Neural-network predictions for possibly hypothetical materials:

* W2B in contact with GaN(0001): ML-DFT-r2SCAN interface energy 2.61 J/m²
* Gd2BeCd4Se8 [Fd-3m], at 300 K: ML-DFT-r2SCAN isotopically pure lattice thermal conductivity 1.01 W/(m K)
* amorphous Ca90Ge10 oxide: ML-r²SCAN+rVV10 (remark: a learned potential made the glass) density 3.16 g/cm³
* MgCa2N2 [P-3m1], neutral N vacancy, N-rich: ML-DFT-r2SCAN formation energy 3.01 eV
* monoclinic FeZnCuF6 [C2/c]: ML-r²SCAN+U hole mass 14.7 m_e
* monoclinic Ga2MnI4Br4 [C2/m]: ML-r²SCAN+U+rVV10 mean electron effective mass 0.85 electron masses
* monoclinic Hf2Tl4O7S3 [C2/c], S-site As: ML-r²SCAN with HSE06 band edges (remark: further charges may be stable) transition level above valence band (0/-1) 0.80 eV
* hexagonal MoMgN2 [P63/mmc], N-site C: ML-r²SCAN with HSE06 band edges (remark: further charges may be stable) transition level above valence band (0/-1) 0.01 eV
* Sc5Si3 on InGaP2(110): ML-DFT-r2SCAN interface energy -0.75 J/m²
* ScSe2 [C2/m], (001) surface, from the bulk band edges: ML-DFT-r2SCAN ionization potential 5.39 eV
* Pt(001) on SnO(001) (litharge structure): ML-r²SCAN+rVV10 with HSE06 band edges electron barrier 0.04 eV
* Ag(110) [Fm-3m] on top of LaBr3(10-10) [P63/m]: ML-r²SCAN+rVV10 with HSE06 band edges (remark: this method failed a lab check) electron barrier 0.92 eV
* CdTe/In0.3125Al0.6875As0.4375Sb0.5625 heterojunction grown on In0.6875Al0.3125As(001): ML-HSE06 + spin-orbit coupling (remark: this method failed a lab check) electron barrier from the first layer into the second 0.35 eV
* monoclinic Ti3Sc2N6(021) [C2/m]: ML-DFT-r2SCAN surface energy 1.24 J/m²
* orthorhombic AuPdBi2Co4Ba [Cmcm]: ML-r²SCAN+rVV10 plasma frequency 2.71 eV
* ZnGa2O4(111) [Fd-3m]/Rb2PtS2(011) [Immm] heterointerface: ML-r²SCAN+rVV10 with HSE06 band edges valence offset (film less substrate) -1.78 eV
* orthorhombic Co2Sc2Si(123) [Immm]: ML-RPBE adsorption energy of H by RPBE -0.75 eV
* In0.48Zn0.28Si0.24Ox glass: ML-r²SCAN+rVV10 (remark: a learned potential made the glass) Young's modulus 94 GPa
* tetragonal Sn2ScLu2(210) [P4/mbm]: ML-DFT-r2SCAN work function 3.81 eV
* amorphous Si25Te48S27: ML-r²SCAN with HSE06's shift (remark: a learned potential made the glass; this method failed a lab check) estimated Tauc gap 1.05 eV
* monoclinic MoW [C2/m], migration of the Mo vacancy, path: the easiest: ML-r²SCAN on a learned potential's paths migration barrier 1.73 eV
* monoclinic Ca24FeSb21PdAu3 [C2], migration of the Sb vacancy, path: the easiest: ML-r²SCAN+rVV10 on a learned potential's paths migration barrier 1.17 eV
* Ar(110) [Fm-3m]/KLaO2(0001) [R-3m] heterointerface, lattice match 4: ML-r²SCAN+rVV10 with HSE06 band edges valence offset (film less substrate) -7.25 eV
* tetragonal AlHg2AgS4 [I-42m], Al-site Cr: ML-r²SCAN with HSE06 band edges (remark: further charges may be stable) transition level above valence band (+1/0) 1.00 eV